Rough figures, taken from calculations and perturbed at random.

Here the ε(2+/+) − Ev for the vacancy–Si complex (VN–SiAl) in 2H-AlN is given by approximate PBE0 as 3.91 eV.
The approximate DFT-r2SCAN ε(0/−) − Ev for Li on Mg's site next to a vacancy of Mg in MgO (Fm-3m) is 0.62 eV.
The approximate DFT-r2SCAN value of the ε(0/−) − Ev for a Zn-for-Y substitution (ZnY) in cubic Y2O3 (Ia-3) is 0.8 eV.
Here the ε(3+/0) − Ev for the vacancy–Ca complex (VGa–CaGa) in beta-Ga2O3 (C2/m) (remark: Ca_Ga–v_Ga(+3) can rearrange into a lower defect; the host may rearrange around Ca_Ga–v_Ga(+3); Ca_Ga–v_Ga(0) can rearrange into a lower defect; Ca_Ga–v_Ga can rearrange into a lower defect) is given by approximate DFT-r2SCAN as -0.60 eV.
With the approximate DFT-HSE06 functional, the ε(0/2−) − Ev for a Mg-for-Hf substitution (MgHf) in HfO2 (Pca21) (remark: the host may rearrange around Mg_Hf(0)) works out to 1.08 eV.
In the case of the vacancy–Se complex (VIn–SeP) in zinc-blende InP (F-43m) (remark: Se_P–v_In(+1) can rearrange into a lower defect; Se_P–v_In can rearrange into a lower defect), the ε(+/0) − Ev from approximate DFT-HSE06 is about 0.00 eV.
For reference, the approximate DFT-r2SCAN ε(0/−) − Ev for the F–F complex (FO–FO) in zircon (ZrSiO4) (remark: F_O–F_O(0) has rearranged away from the named sites; the host may rearrange around F_O–F_O(0); the host may rearrange around F_O–F_O(-1)) is about 4.9 eV.
In this work, the ε(3+/+) − Ev for the Ti–F complex (TiSi–FC) in 4H-SiC (P63mc) at the approximate DFT-HSE06 level is about 0.8 eV.
For a Si-for-Al substitution (SiAl) in θ-Al2O3, we find the approximate DFT-HSE06 ε(+/−) − Ev to be about 6.33 eV.
With the approximate DFT-r2SCAN functional, the ε(2+/+) − Ev for the N–F complex (NO–FO) in zircon-type HfSiO4 works out to about -0.42 eV.
What does approximate PBE0 give for the ε(+/0) − Ev of the Cu–Lu complex (Cu_i–Lu_Hf) in baddeleyite-type HfO2? 3.28 eV.
